Calculated results with some random noise added

* 4H-SiC (P63mc), Mg on Si's site: approximate hybrid DFT (HSE06) trap level Et − Ev (0/-1) 0.29 eV
* monoclinic HfO2 (P21/c), C on O's site next to N on O's site: approximate hybrid DFT (HSE06) (remark: the host may rearrange around C_O–N_O(+5); a level of C_O–N_O may be missing) trap level Et − Ev (+5/+3) 2.17 eV
* alpha-Al2O3, yttrium–vacancy defect pair (Y_Al–V_O): approximate hybrid DFT (HSE06) trap level Et − Ev (-1/-2) 7.57 eV
* wurtzite AlN, carbon–zirconium defect pair (C_N–Zr_Al): approximate hybrid DFT (HSE06) trap level Et − Ev (+3/+1) 0.27 eV
* ordered Hf0.5Zr0.5O2 (Pc, No. 7), carbon–vacancy defect pair (C_O–V_O), ordered alloy: approximate hybrid DFT (HSE06) trap level Et − Ev (+3/+2) 2.13 eV
* β-Si3N4 (P63/m), Mg on Si's site next to interstitial O: approximate hybrid DFT (HSE06) (remark: the host may rearrange around Mg_Si–O_i(-4); Mg_Si–O_i(-4) may not be converged; Mg_Si–O_i can rearrange into a lower defect) trap level Et − Ev (-2/-4) 4.26 eV